These calculated values have been blurred a little, so none is exact.

For the (Sn_Si–Cuᵢ) defect complex in quartz (silica) (P3₂21), approximate r²SCAN gives the (1+/2+) charge transition level above the VBM as 0.72 eV.
The table lists the approximate r²SCAN (1+/2+) charge transition level above the VBM for Zn on Ga's site next to interstitial Li in beta-Ga2O3 (C2/m) as about -0.6 eV.
For Nb on Hf's site next to Si on Hf's site in monoclinic HfO2 (P21/c), the (3-/2-) charge transition level above the VBM expected from approximate r²SCAN is 4.64 eV.
Our approximate PBE0 estimate of the (3-/2-) charge transition level above the VBM for the (Ca_Hf–Nb_Hf) defect complex in monoclinic hafnium oxide is about 5.5 eV.
Q: What is the approximate r²SCAN acceptor ionization energy (1-/0) for Hf on Al's site next to Zr on Al's site in alpha-Al2O3 (R-3c)? A: 5.48 eV.
Property: (1-/2+) charge transition level above the VBM; system: the (C_N–Cd_Ga) defect complex in hexagonal gallium nitride; approximate HSE value: about 0.78 eV.
We consider the (O_As–Si_Al) defect complex in B3 aluminum arsenide, for which the approximate HSE (0/1+) charge transition level above the VBM is 0.33 eV.
The approximate r²SCAN prediction for the (0/2+) charge transition level above the VBM of the N_O defect in cubic yttrium oxide is 1.33 eV.
The approximate HSE prediction for the acceptor ionization energy (1-/0) of the (Cl_O–Hf_Zr) defect complex in monoclinic zirconia (P2₁/c) is about 4.94 eV.
System: Al on Si's site next to F on O's site in ZrSiO4 (I41/amd); functional: approximate PBE0; (0/1+) charge transition level above the VBM: about 0.69 eV.
Approximate r²SCAN predicts the (0/1+) charge transition level above the VBM for La on Zr's site next to interstitial H in monoclinic ZrO2 (P21/c) to be -0.01 eV.
Approximate r²SCAN (3-/1-) charge transition level above the VBM for Lu on Hf's site next to Sn on Hf's site in monoclinic HfO2 (P21/c): 3.30 eV.
The predicted acceptor ionization energy (1-/0) for the (Va_Ge–Hᵢ) defect complex in diamond-cubic germanium, using approximate HSE, is about -0.13 eV.
Checked the approximate HSE (3-/2-) charge transition level above the VBM for Si on N's site next to Ti on Si's site in beta-Si3N4 (P63/m) (remark: some electrons of Si_N–Ti_Si(-3) may be the host's own) and got 5.26 eV.
[approximate PBE0] The (0/1+) charge transition level above the VBM for the (Zn_In–Fᵢ) defect complex in bixbyite indium oxide (remark: Zn_In–F_i(+1) can rearrange into a lower defect; Zn_In–F_i(0) can rearrange into a lower defect; the host may rearrange around Zn_In–F_i(0); Zn_In–F_i can rearrange into a lower defect) is about 0.44 eV.
For reference, the approximate HSE (0/1+) charge transition level above the VBM for the (Nb_Sn–Sb_Sn) defect complex in rutile tin dioxide (P4₂/mnm) (remark: at or just beyond a band edge in HSE06) is 3.0 eV.
For reference, the approximate PBE0 (2-/0) charge transition level above the VBM for the Sr_Hf defect in monoclinic hafnium oxide (P2₁/c) (remark: the host may rearrange around Sr_Hf(0)) is about 1.98 eV.
Q: What is the approximate PBE0 (2-/0) charge transition level above the VBM for the (P_Si–Fᵢ) defect complex in alpha-quartz silica (P3₂21) (remark: P_Si–F_i(0) is lower with its parts further apart; the host may rearrange around P_Si–F_i(-2))? A: 6.87 eV.
